Approximate values from a learned model for possibly hypothetical materials.

Q: What does an ML model of a dielectric-dependent hybrid with spin–orbit coupling give for BaHfxTi1−xO3 (x = 0.75)/BaSnxGe1−xO3 (x = 0.5), (001) orientation, at the in-plane lattice constant of CaZr0.5Ge0.5O3 (remark: this method failed a lab check)?
A: The conduction-band offset (second layer minus the first layer) is -2.2 eV.

Q: What does an ML model of a dielectric-dependent hybrid with spin–orbit coupling give for PbZr0.75Sn0.25O3/La0.5Bi0.5InO3 on KTaO3(001) (remark: this method failed a lab check)?
A: The conduction-band offset (second layer minus the first layer) is 1.0 eV.